compound, symmetry, system, method, ionization energy [eV]
ordered Ca0.2Sr0.8O(-111), "P-1, no. 2", -, ML-r²SCAN+U, 3.94
SnLa2I2(11-20), "R-3m, no. 166", -, ML-r²SCAN+rVV10, 4.10
barium selenate(011), "Pnma, no. 62", -, ML-r²SCAN+U+rVV10, 6.54
La2S3O10(001), "C2/c, no. 15", -, ML-r2SCAN, 7.02
LiHg2AlS4, Cm, (010) surface, ML-r2SCAN, 6.24
AlRbF6(1-11), "R-3, no. 148", -, ML-r²SCAN+U+rVV10, 9.75
Rh2SrSe4(10-10), "P-6, no. 174", -, ML-r2SCAN, 4.58
Fe3BaAsO7(10-11), "R-3m, no. 166", -, ML-r2SCAN, 4.48